{"compound": "Hg0.5625Cd0.4375Se–In0.5Al0.5As0.9375Sb0.0625 heterointerface, coherently strained to (001)-oriented InP", "method": "ML-HSE06 with spin–orbit coupling", "remark": "this method failed a lab check", "ΔE_v (Hg0.5625Cd0.4375Se relative to In0.5Al0.5As0.9375Sb0.0625) [eV]": -0.12}
{"compound": "orthorhombic SrBiAgTe2S", "space_group": "Cmcm, orthorhombic", "method": "ML-r2SCAN+rVV10", "electron band mass [mₑ]": 0.28}
{"compound": "monoclinic Ni3Sn4(100)/orthorhombic Si2N2O(010)", "method": "ML-r2SCAN+rVV10", "remark": "this method failed a lab check", "W_sep [J/m2]": 2.13}
{"compound": "rhombohedral Cu(O2)4", "space_group": "R-3m, rhombohedral", "method": "ML-r2SCAN meta-GGA", "remark": "without LO-TO splitting", "highest-frequency Γ mode without LO–TO splitting [cm^-1]": 1716}